Formula & Space group & Theory & Modulus of elasticity [GPa] \\
\hline
DyY$_{3}$Hg$_{4}$ & Im$\bar{3}$m, no. 229 & ML-PBEsol & 81 \\
Ba$_{3}$InGe$_{3}$ & Imm2, no. 44 & ML-r2SCAN & 55 \\
HfPb$_{2}$O$_{4}$ & P2$_{1}$/c, no. 14 & ML-r²SCAN+rVV10 & 63 \\
Ta$_{18}$V$_{6}$C$_{13}$O$_{39}$ & P$\bar{6}$2m, no. 189 & ML-r²SCAN+U & 237 \\
AuSnS2 & R-3m & ML-r²SCAN+rVV10 & 40 \\
V$_{2}$NiGa & P4/mmm, no. 123 & ML-r2SCAN & 163 \\
hafnium titanate & I4$_{1}$md, no. 109 & ML-r2SCAN & 274 \\
Al$_{2}$OCl$_{4}$ & P$\bar{3}$c1, no. 165 & ML-r2SCAN & 40 \\
Ga17TiCr3O36 & P1 & ML-r2SCAN & 180 \\
Y$_{6}$SnBi$_{2}$Se$_{3}$ & C2/m, no. 12 & ML-r²SCAN+rVV10 & 106 \\
Ta4Co3Na & P2_12_12, no. 18 & ML-r2SCAN & 122 \\
BaYIO$_{6}$ & P312, no. 149 & ML-r²SCAN+U & 84 \\
Y$_{3}$CoSi$_{3}$ & C2/m, no. 12 & ML-r2SCAN & 173 \\
BaPdC$_{2}$ & P4$_{1}$, no. 76 & ML-r2SCAN & 84 \\
SnCr$_{6}$Te$_{8}$ & P$\bar{6}$2m, no. 189 & ML-r²SCAN+rVV10 & 60 \\
Li$_{2}$RhBi & F$\bar{4}$3m, no. 216 & ML-r²SCAN+rVV10 & 67 \\
Ni$_{2}$AsP & P2$_{1}$2$_{1}$2$_{1}$, no. 19 & ML-r2SCAN & 173 \\
Hf$_{2}$Mg$_{2}$ZrSc$_{2}$ & Cmmm, no. 65 & ML-r2SCAN & 93 \\
Ba4ZnGa & P4/mmm & ML-r²SCAN+rVV10 & 26 \\
Y$_{15}$Si$_{9}$C & P6$_{3}$mc, no. 186 & ML-r2SCAN & 125 \\
Sc$_{4}$PTeBr$_{4}$ & P$\bar{3}$m1, no. 164 & ML-r2SCAN & 36 \\
LaPOsSe$_{3}$O$_{2}$ & R$\bar{3}$m, no. 166 & ML-r2SCAN & 86 \\
Ba$_{5}$Na$_{2}$Zn$_{2}$FeAs$_{6}$ & I4/mmm, no. 139 & ML-r²SCAN+rVV10 & 60 \\
Tm$_{2}$CaS$_{4}$ & P4/nmm, no. 129 & ML-r2SCAN & 100 \\